Crystal & Method & Remark & Schottky barrier to the conduction band [eV] \\
\hline
NbN(100) contact to 1L-antimonene & ML-r2SCAN+rVV10 with HSE06 band edges & this method failed a lab check & 0.53 \\
monolayer SnS2 on Nb(110) & ML-r2SCAN+rVV10 with HSE06 band edges & this method failed a lab check & 1.06 \\
monolayer Bi2Se3 on TaS2 & ML-r2SCAN+rVV10 with HSE06 band edges & this method failed a lab check & 0.47 \\
VTe$_2$ contact to 1L-MoSSe (Se side down) & ML-r2SCAN+rVV10 with HSE06 band edges & this method failed a lab check & 1.19 \\
AuIn$_2$(111) contact to 1L-GeSe & ML-r2SCAN+rVV10 with HSE06 band edges & this method failed a lab check & 0.81 \\
monolayer PbI2 on 1T-TaSe2 & ML-r2SCAN+rVV10 with HSE06 band edges & this method failed a lab check & 0.73 \\
monolayer HfSe2 on Ru(10-10) & ML-r2SCAN+rVV10 with HSE06 band edges & this method failed a lab check & 0.32 \\
Zn(10$\bar{1}$0) contact to 1L-HfS$_2$ & ML-r2SCAN+rVV10 with HSE06 band edges & this method failed a lab check & 0.29 \\
TaC(100) contact to 1L-SnS$_2$ & ML-r2SCAN+rVV10 with HSE06 band edges & this method failed a lab check & 0.14 \\
monolayer WS2 on Tl(0001) & ML-r2SCAN+rVV10 with HSE06 band edges & this method failed a lab check & 0.28 \\
Mg(0001) contact to 1L-α-In$_2$Se$_3$ (tetrahedral In down) & ML-r2SCAN+rVV10 with HSE06 band edges & this method failed a lab check & 0.07 \\
CoSi$_2$(110) contact to 1L-MoSe$_2$ & ML-r2SCAN+rVV10 with HSE06 band edges & this method failed a lab check & 0.68 \\
monolayer ZrSe3 on Ti(0001) & ML-r2SCAN+rVV10 with HSE06 band edges & this method failed a lab check & 0.11 \\
VS$_2$ contact to 1L-ZrS$_3$ & ML-r2SCAN+rVV10 with HSE06 band edges & this method failed a lab check & 0.95 \\
Ti$_2$CCl$_2$ contact to 1L-α-In$_2$Se$_3$ (tetrahedral In down) & ML-r2SCAN+rVV10 with HSE06 band edges & this method failed a lab check & 0.72 \\
Ti$_3$C$_2$Cl$_2$ contact to 1L-SnS & ML-r2SCAN+rVV10 with HSE06 band edges & this method failed a lab check & 1.63 \\
TiSe$_2$ contact to 1L-MoSi$_2$N$_4$ & ML-r2SCAN+rVV10 with HSE06 band edges & this method failed a lab check & 1.79 \\
monolayer ZrS3 on Pb(100) & ML-r2SCAN+rVV10 with HSE06 band edges & this method failed a lab check & 0.08 \\
AuIn$_2$(111) contact to 1L-PdS$_2$ & ML-r2SCAN+rVV10 with HSE06 band edges & this method failed a lab check & 0.48 \\
Pb(111) contact to 1L-SnSe & ML-r2SCAN+rVV10 with HSE06 band edges & this method failed a lab check & 0.59 \\
Ag(111) contact to 1L-h-BN & ML-r2SCAN+rVV10 with HSE06 band edges & this method failed a lab check & 2.67 \\
Sn(101) contact to 1L-h-BN & ML-r2SCAN+rVV10 with HSE06 band edges & this method failed a lab check & 2.82 \\
HfSiS contact to 1L-Bi$_2$Se$_3$ & ML-r2SCAN+rVV10 with HSE06 band edges & this method failed a lab check & -0.56 \\
IrTe$_2$ contact to 1L-WSSe (Se side down) & ML-r2SCAN+rVV10 with HSE06 band edges & this method failed a lab check & 1.45 \\
Mo(110) contact to 1L-BiOCl & ML-r2SCAN+rVV10 with HSE06 band edges & this method failed a lab check & -0.43 \\
monolayer InSe on CoSi2(111) & ML-r2SCAN+rVV10 with HSE06 band edges & this method failed a lab check & 0.74 \\
monolayer PtTe2 on IrO2(110) & ML-r2SCAN+rVV10 with HSE06 band edges & this method failed a lab check & 0.81 \\
Ru(11$\bar{2}$0) contact to 1L-GaSe & ML-r2SCAN+rVV10 with HSE06 band edges & this method failed a lab check & 1.04 \\
monolayer GaSe on Nb(110) & ML-r2SCAN+rVV10 with HSE06 band edges & this method failed a lab check & 1.47 \\
Nb$_2$CS$_2$ contact to 1L-BiOI & ML-r2SCAN+rVV10 with HSE06 band edges & this method failed a lab check & 0.89 \\
HfTe$_2$ contact to 1L-arsenene & ML-r2SCAN+rVV10 with HSE06 band edges & this method failed a lab check & 1.27 \\
Au(100) contact to 1L-SnSe$_2$ & ML-r2SCAN+rVV10 with HSE06 band edges & this method failed a lab check & 0.03 \\